# Values estimated by a neural network for real and hypothetical materials (not calculations)

Ag3 In2 Mg6 Te12 Zn1 in I$\bar{4}$2m | ML-DFT-r2SCAN | density: 4.73 g/cm³